Rough figures, taken from calculations and perturbed at random.

The approximate DFT-HSE06 result for the migration barrier (along [0 0 1]) of interstitial Hf (Hfᵢ) diffusion in zircon-type ZrSiO₄ (doubly positive) (remark: In r2SCAN a form with the displaced host atom further from the guest, or the host further rearranged, lies up to 0.1 eV below the lowest compact form) is 0.8 eV.
Note that the approximate DFT-HSE06 migration barrier (in all three dimensions) for interstitial In (Inᵢ) diffusion in zinc-blende boron nitride (singly positive) is 6.8 eV.
In the case of Si migration by the interstitial mechanism in HfO2 (Pca21, polar orthorhombic, charge +4), the migration barrier (along [0 0 1]) from approximate DFT-r2SCAN is about 1.64 eV.
Our approximate DFT-HSE06 estimate of the migration barrier (in all three dimensions) for diffusion of As-site Sb via As vacancies in ordered zinc-blende InGaAs₂ (singly positive) is 2.76 eV.
The approximate DFT-HSE06 data give the migration barrier (in all three dimensions) for interstitial Mg (Mgᵢ) diffusion in monoclinic zirconium(IV) oxide (doubly positive) as about 2.2 eV.
Entry for diffusion of Al-site Ga via Al vacancies in zinc-blende aluminium arsenide (triply negative): approximate DFT-HSE06 migration barrier (in all three dimensions) = about 1.97 eV.
Note on diffusion of O-site S via O vacancies in zircon-type hafnium(IV) silicate (doubly positive): migration barrier (in all three dimensions) with approximate DFT-HSE06 is about 2.53 eV.
For interstitial Mn (Mnᵢ) diffusion in rutile germanium(IV) oxide (singly positive, unpaired electrons: 4) (remark: At the lowest form or the saddle a carrier is only weakly bound, and spreads over much of the supercell), the migration barrier (along [0 0 1]) at the approximate DFT-HSE06 level of theory is 0.8 eV.
With approximate DFT-HSE06, the migration barrier (along [0 0 1]) for diffusion of Hf-site Sc via Hf vacancies in polar orthorhombic hafnium(IV) oxide (net charge -5) (remark: The guest and the vacancy have formal charges of one sign, so they may repel, and be kept together only by the definition; The r2SCAN search in 96 sites also met a path whose top is at only about 2.2 eV) is about 3.19 eV.
Method: approximate DFT-r2SCAN; property: migration barrier (along [0 1 0]); structure: interstitial Ag (Agᵢ) diffusion in orthorhombic yttrium(III) fluoride (singly positive); value: 0.80 eV.
According to approximate DFT-HSE06, the migration barrier (within the (0 0 1) plane) for interstitial Ga (Gaᵢ) diffusion in rhombohedral yttrium oxide fluoride (singly positive) equals about 1.59 eV.
Evaluating the migration barrier (in all three dimensions) for vanadium migration by the interstitial mechanism in SrTiO3 (I4/mcm, tetragonal, charge +5) with approximate DFT-HSE06 gives about 2.08 eV.
With approximate DFT-HSE06, the migration barrier (in all three dimensions) for Cu migration by the vacancy mechanism in ZnS (F-43m, zinc-blende, on Zn's site, paired with a vacancy of Zn, charge -3) (remark: The guest and the vacancy have formal charges of one sign, so they may repel, and be kept together only by the definition) is about 1.1 eV.
